Estimates from a network trained on simulations for known or invented materials (not simulated directly)

compound & functional & d$_{min}$ (film–substrate) [angstrom] \\
\hline
Co$_{2}$MnSn(110)/HgCdO$_{2}$(11-1) & ML-r²SCAN+rVV10 & 1.9 \\
PtCoO$_{2}$(01-12)/VFeSb(110) & ML-r²SCAN+rVV10 & 1.9 \\